Estimates for ideal, clean interfaces

P6422 TaSi2(10-10) on I4/mcm Hf2Si(211) / estimated r2SCAN+rVV10 / interfacial work of separation 3.61 J/m²
BaSe(100) covered by Pt(111) / estimated r2SCAN+rVV10 (remark: this method failed a lab check: work of separation) / interfacial work of separation 1.42 J/m²
TaO2(100) covered by Pt2Si(100) / estimated r2SCAN+rVV10 / interfacial work of separation 1.09 J/m²
Bi2O3(010) covered by BaWO4(101) / estimated r2SCAN+rVV10 / interfacial work of separation 0.78 J/m²
LuPd(110) covered by CoSi2(111) / estimated r2SCAN+rVV10 / interfacial work of separation 3.15 J/m²
Na2S(110) covered by ZnF2(110) / estimated r2SCAN+rVV10 / interfacial work of separation 1.3 J/m²
Ce(111) on a Nb2C(01−12) substrate / estimated r2SCAN+rVV10 (remark: this method has passed no lab check, and failed one on pairs that react) / interfacial work of separation 2.92 J/m²
P63/mcm Hf5Ge3(10-10) on Fd-3m NdPt2(110) / estimated r2SCAN+rVV10 / interfacial work of separation 4.32 J/m²